ML estimates for real and hypothetical materials (not first-principles results):

With ML-HSE06, we obtain for CaAg₆Ge₂ (P4/mmm) a predicted band gap of 0.00 eV.
Calculations on RbMnSb₂Te₂Se₂ (P1̄) with ML-HSE06 yield a predicted band gap of 0.90 eV.
With ML-HSE06, we obtain for PaGaTe3 (P61) a predicted band gap of 0.93 eV.
Calculations on CsCdMnCl₆ (C2) with ML-HSE06 yield a predicted band gap of 1.93 eV.
Calculations on RbLiInF₅ (C2/c) with ML-HSE06 yield a predicted band gap of 7.22 eV.
With an ML model of an optimally tuned hybrid with spin-orbit coupling, we obtain for C₄H₁₂BrN (P4/nmm) a predicted band gap of 8.32 eV.
Calculations on SrYb2O4 (Pnma) with ML-DD-r2SCANH with spin-orbit coupling yield a predicted band gap of 5.26 eV.
With ML-HSE06, we obtain for Cs₆PtAl₄S₁₀ (P1̄) a predicted band gap of 3.25 eV.